Neural-network predictions (not simulated directly):

| Crystal | Space group | Functional | ε″ (interband, 0.75 eV) |
|---|---|---|---|
| Ba₂Ag₃Ga₄Ir | P-4m2 | ML-DFT-r2SCAN | 52 |